## Li2CdS3 (P-1), (100) surface
ML-r2SCAN results
surface formation energy: 0.30 J/m^2

## F in Ni at 750 K
ML-r2SCAN results
free energy change per solute atom on segregation from the bulk to grain boundaries: -1.43 eV

## Hg0.125Mg0.875Se/CdS0.5Se0.4375Te0.0625 on Zn0.375Cd0.625Se(001)
ML-HSE06 + spin-orbit coupling results
remark: this method failed a lab check
ΔE_c (CdS0.5Se0.4375Te0.0625 relative to Hg0.125Mg0.875Se): -0.71 eV

## P41212 SiO2(101)/R-3m TlSbTe2(0001) interface
ML-r²SCAN+rVV10 results
remark: this method failed a lab check
work per unit area to separate the interface into two free surfaces: 0.91 J/m^2